Estimated by a model fitted to DFT

formula; functional; remark; W_sep [J/m2]
hexagonal V2AlC(10-10) on hexagonal Ti2GaN(10-10); ML-r²SCAN+rVV10; -; 4.48
cubic HfW2(111) on rhombohedral NaLuS2(10-14); ML-r²SCAN+rVV10; this method failed a lab check: work of separation; 1.52
cubic NdB6(111) on cubic Cu3Au(111); ML-r²SCAN+rVV10; -; 2.04
hexagonal PdTe(10-11) on rhombohedral RbLuSe2(11-20); ML-r²SCAN+rVV10; this method failed a lab check: work of separation; 0.78
orthorhombic YScO3(100) on tetragonal BiOF(001); ML-r²SCAN+rVV10; -; 1.11
Cmc21 BaZnF4(010) on P4/nmm AgLaOS(001); ML-r²SCAN+rVV10; -; 0.44
W(100) [Pm-3n] on cubic TlCl(110); ML-r²SCAN+rVV10; this method failed a lab check: work of separation; 1.32
hexagonal Pd2Ge(11-21) on cubic Cu3Au(100); ML-r²SCAN+rVV10; -; 2.95
hexagonal MoS2(0001) on cubic KH(110); ML-r²SCAN+rVV10; -; 0.31
hexagonal V2AlC(0001) on cubic TbMg(110); ML-r²SCAN+rVV10; -; 2.99
hexagonal WC(10-10) on orthorhombic TiB(210); ML-r²SCAN+rVV10; -; 4.9
tetragonal ZrSiS(001) on orthorhombic Si2CN4(100); ML-r²SCAN+rVV10; this method failed a lab check: work of separation; 0.48